Machine-learning estimates, not calculations

{"compound": "monoclinic ZrO2", "space_group": "P21/c", "system": "Al on Zr's site next to a vacancy of Zr", "method": "ML-DFT-HSE06", "pairing energy (positive = bound) for (Al_Zr-Vac_Zr)[0] formed from Al_Zr[0] + Vac_Zr[0] [eV]": 1.09}
{"compound": "4H-SiC", "system": "(Cd_Si–Vac_C) defect complex", "method": "surrogate DFT-HSE06", "pairing energy (positive = bound) for Fermi level at the conduction band minimum [eV]": 1.36}
{"compound": "2H-WSe2", "space_group": "P63/mmc", "system": "K on W's site next to a vacancy of Se", "method": "ML-DFT-HSE06", "pairing energy (positive = bound) for (K_W-Vac_Se)[2−] formed from K_W[2−] + Vac_Se[0] [eV]": 1.54}
{"compound": "GaN", "system": "(I_N–Nᵢ) defect complex", "method": "ML-predicted DFT-HSE06", "pairing energy (positive = bound) for (I_N-Nᵢ)[1+] formed from I_N[2+] + Nᵢ[1−] [eV]": 1.28}
{"compound": "α-quartz GeO₂", "system": "(As_Ge–Liᵢ) defect complex", "method": "ML-estimated DFT-HSE06", "pairing energy (positive = bound) for (As_Ge-Liᵢ)[2+] formed from As_Ge[1+] + Liᵢ[1+] [eV]": -0.8}
{"compound": "HfO₂", "space_group": "Pca2₁", "system": "(Mg_Hf–Beᵢ) defect complex", "method": "surrogate DFT-HSE06", "pairing energy (positive = bound) for Fermi level at the host's own trapped hole's level [eV]": 0.35}
{"compound": "diamond (C)", "system": "(N_C–Naᵢ) defect complex", "method": "ML-estimated DFT-HSE06", "pairing energy (positive = bound) for (N_C-Naᵢ)[1+] formed from N_C[0] + Naᵢ[1+] [eV]": 0.83}
{"compound": "Si", "system": "(Pd_Si–Pd_Si) defect complex", "method": "estimated DFT-HSE06", "pairing energy (positive = bound) for (Pd_Si-Pd_Si)[2−] formed from Pd_Si[1−] + Pd_Si[1−] [eV]": 1.04}
{"compound": "2H-WS2", "space_group": "P63/mmc", "system": "Nb on W's site next to Si on W's site", "method": "ML-estimated DFT-HSE06", "pairing energy (positive = bound) for Fermi level at the conduction band minimum [eV]": -1.04}
{"compound": "zinc-blende InP", "space_group": "F-43m", "system": "Si on In's site next to interstitial Cu", "method": "ML-DFT-HSE06", "pairing energy (positive = bound) for Fermi level in the middle of the gap [eV]": -0.26}
{"compound": "zinc-blende GaAs", "space_group": "F-43m", "system": "O on As's site next to interstitial Li", "method": "ML-estimated DFT-HSE06", "pairing energy (positive = bound) for (O_As-Liᵢ)[0] formed from O_As[1−] + Liᵢ[1+] [eV]": 0.89}
{"compound": "cubic Y2O3", "space_group": "Ia-3", "system": "C on Y's site next to Zr on Y's site", "method": "surrogate DFT-HSE06", "pairing energy (positive = bound) for (C_Y-Zr_Y)[3+] formed from C_Y[2+] + Zr_Y[1+] [eV]": 0.14}